Values estimated by a neural network for real and hypothetical materials (not simulated directly):

[ML-r2SCAN+U] AgMg2SeO6 (No. 17), 300 K: lattice thermal conductivity without isotope scattering = 5.7 W m-1 K-1
[ML-HSE06 + SOC] In0.1875Ga0.8125As/GaAs0.875Sb0.125 on GaAs(001) (remark: this method failed a lab check): conduction-band offset (GaAs0.875Sb0.125 minus In0.1875Ga0.8125As) = 0.16 eV
[ML-r2SCAN with HSE06 band edges] IrTe2 on a GaSb(100) substrate (remark: this method failed a lab check): Schottky barrier height for electrons = 0.50 eV
[ML-r2SCAN+rVV10] amorphous tantalum oxynitride (TaO0.3N1.466) (remark: a learned potential made the glass): modulus of elasticity = 162 GPa
[ML-r2SCAN+rVV10 with HSE06 band edges] Ir(111)/4H-structured SiC(10−10) interface: Schottky barrier height for electrons = 1.94 eV
[ML-DFT (r2SCAN)] Ba2CBi (No. 9) (remark: without LO-TO splitting): maximum zone-center phonon frequency (no LO-TO splitting) = 1159 cm^-1
[ML-r2SCAN+rVV10 with HSE06 band edges] ZnV2O6(001) on Rb2Se(110): valence-band offset (ZnV2O6 minus Rb2Se) = -2.13 eV
[ML-DFT (r2SCAN)] BaU2O7 (No. 1): modulus of rigidity (G) = 36.6 GPa